# Surrogate-model predictions for materials that may not exist (not calculations)

[ML-DFT-r2SCAN] olivine-type Mg2GeS4 (remark: without LO-TO splitting): highest Γ-point phonon frequency = 434 cm-1
[ML-r2SCAN+U] Fe3SrRbO6 [No. 4] (remark: without LO-TO splitting): highest Γ-point phonon frequency = 763 cm-1
[ML-r2SCAN+rVV10] Mo14TiMg7Hf2O55 [No. 2] (remark: without LO-TO splitting): highest Γ-point phonon frequency = 1014 cm-1
[ML-DFT-r2SCAN] GaCo11SiGe3 [R3m] (remark: without LO-TO splitting): highest Γ-point phonon frequency = 315 cm-1
[ML-r2SCAN+rVV10] Li3Na3Sb2Se8 [No. 9] (remark: without LO-TO splitting): highest Γ-point phonon frequency = 354 cm-1
[ML-DFT-r2SCAN] ZrTi2Nb9C12 [Pm-3m] (remark: without LO-TO splitting): highest Γ-point phonon frequency = 668 cm-1
[ML-DFT-r2SCAN] NiLaSb [No. 216] (remark: without LO-TO splitting): highest Γ-point phonon frequency = 155 cm-1
[ML-r2SCAN+rVV10] ordered Mg0.5Zn0.5Se [No. 26] (remark: without LO-TO splitting): highest Γ-point phonon frequency = 304 cm-1